Estimated by a model fitted to DFT

Formula  Method  Work of separation [J/m²]
SiO2 (001) [P4_12_12] on top of SrTe (100) [Fm-3m]  estimated r2SCAN+rVV10  1.6
Y3Ge5 (010) [Fdd2] on top of Ni (111) [Fm-3m]  estimated r2SCAN+rVV10  2.8